Compound & Functional & Remark & Formation energy [eV/atom] \\
\hline
amorphous Fe65Mo23Hf12 oxide & ML-r2SCAN+rVV10 & a learned potential made the glass & -2.33 \\
amorphous Ge52Se26Te22 & ML-r2SCAN+rVV10 & a learned potential made the glass & -0.02 \\
In0.45Zn0.43Si0.12O1.345 glass & ML-r2SCAN+rVV10 & a learned potential made the glass & -1.87 \\
glassy Co0.83Si0.05B0.12 & ML-r2SCAN meta-GGA & a learned potential made the glass & 0.03 \\
amorphous Ge15S29Se56 & ML-r2SCAN+rVV10 & a learned potential made the glass & -0.05 \\
Hf0.51Ti0.3P0.19O2.095 glass & ML-r2SCAN+rVV10 & a learned potential made the glass & -3.35 \\
Ta0.38Nb0.34Ti0.28O2.36 glass & ML-r2SCAN+rVV10 & a learned potential made the glass & -3.03 \\
amorphous Al58Hf20Si19La3 oxide & ML-r2SCAN+rVV10 & a learned potential made the glass & -3.29 \\
Si0.54Ta0.37Nb0.09O2.23 glass & ML-r2SCAN+rVV10 & a learned potential made the glass & -2.96 \\
glassy Zr0.53Nb0.29Ti0.18 & ML-r2SCAN meta-GGA & a learned potential made the glass & 0.17 \\
Ta0.61Ba0.39O1.915 glass & ML-r2SCAN+rVV10 & a learned potential made the glass & -3.20 \\
Si0.61Li0.3Y0.09O1.505 glass & ML-r2SCAN+rVV10 & a learned potential made the glass & -2.96 \\
Mo0.79H0.21 glass (density 3.156 g/cm³) & ML-r2SCAN+rVV10 & a learned potential made the glass & 0.46 \\
amorphous Ge34Si8Se58 & ML-r2SCAN+rVV10 & a learned potential made the glass & -0.21 \\
Zr0.79W0.03N0.18 glass (density 2.309 g/cm³) & ML-r2SCAN+rVV10 & a learned potential made the glass & -0.51 \\
Ge0.52As0.25Se0.23 glass & ML-r2SCAN+rVV10 & a learned potential made the glass & 0.03 \\